Wherever a method is named below, the value is a machine-learned estimate of what it would give, not a calculation or measurement. Some random noise has been added.

If you need the binding energy (positive if they attract) (between neutral defects) for a defect pair of W in an interstitial position and vanadium in an interstitial position in 2H-molybdenum disulfide (P63/mmc), ML-HSE06 gives 1.2 eV.
We report the ML-HSE06 binding energy (positive if they attract) (between neutral defects) for a Nb–vacancy defect pair (Nb_In–V_Zn) in InGaZnO4 (P2/m, monoclinic, alloy in an ordered configuration) as 3.7 eV.
For a system consisting of a hafnium–oxygen defect pair (Hf_Ga–O_P) in gallium monophosphide, the ML-HSE06 complex binding energy (positive means attraction) for neutral pair from neutral constituents is 1.5 eV.
The ML-HSE06 binding energy (positive if they attract) (between neutral defects) for P on Zr's site next to interstitial Zn in ZrSiO4 (I41/amd) is about 4.3 eV.
For the complex binding energy for neutral pair from neutral constituents (positive = bound) for the Al_i–Li_i complex in rutile TiO2 (P42/mnm, #136), the ML-HSE06 value is 0.18 eV.
With ML-HSE06, the binding energy (positive if they attract) (between neutral defects) for C on O's site next to interstitial Hf in rutile GeO2 (P42/mnm) is about 4.5 eV.
Estimated defect-pair binding energy for Si occupying one Te site with a single Cr adatom as its nearest neighbour in MoTe2 monolayer (remark: all defects neutral) (ML-HSE06): 1.55 eV.
The ML-HSE06 result for the binding energy (positive if they attract) (between neutral defects) of a vacancy–Ru defect pair (v_N–Ru_B) in BN (F-43m, cubic) is about 4.2 eV.
In the case of Pd substituting for Te and B occupying one Te site side by side in MoTe2 monolayer, the binding energy (energy released when two neutral defects form a neutral pair) from ML-HSE06 is 0.4 eV.
Here the Eb for neutral defects (positive if bound) for a Te-for-O substitution next to Mo in an interstitial position in theta-Al2O3 is given by ML-HSE06 as about -0.4 eV.
Based on ML-HSE06, the binding energy (positive if they attract) (between neutral defects) for the Ba–Zr complex (Ba_Ce–Zr_Ce) in ceria (ceric oxide) (Fm-3m) is estimated at 2.93 eV.
In the ML-HSE06 description of Cl on O's site next to Se on O's site in wurtzite BeO (P63mc), the binding energy (positive if they attract) (between neutral defects) is -0.52 eV.
